Approximate values: calculated results with some random noise added.

Property: change in electron Schottky barrier height; system: P for Si in the film (site 1, with 1 Ni and 3 Si as neighbours) at a contact of amorphous Ni0.50Si0.50 on Si, sample 3; approximate HSE06+SOC value: 0.0 eV.
With the approximate r2SCAN functional, the Eb (positive = bound) for B_Al^{0} + H_i^{-} -> (B_Al–H_i)^{-} for B_Al–H_i in aluminum nitride AlN works out to 0.12 eV.
The approximate HSE06 (Ansatz, unrelaxed, k points: 2, spin: True) result for the E_seg relative to the bulk of P_Si at the a-Co0.50Si0.50/Si contact (sample 2, plane 1, site 1, neighbours: 1 Co, 3 Si) is -0.52 eV.
Applied to interstitial molybdenum diffusion in bulk 2H-WSe2 (#194, 2+ charge state, unpaired electrons: 4) (remark: r2SCAN's barrier changed by -0.13 eV from the smaller supercell to the larger, so it may not be converged in the cell's size), approximate r2SCAN gives the migration energy barrier Em parallel to the (0 0 1) plane as 0.9 eV.
Approximate r2SCAN with HSE06 band edges predicts the barrier height ΦBn for Hf2Ga on a 4H-SiC(0001) substrate (remark: this method failed its lab check) to be 0.9 eV.
According to approximate r2SCAN, the (0/-) defect level above the top of the valence band for Li on Ga's site next to Ti on Ga's site in beta-Ga2O3 (C2/m) equals 0.69 eV.
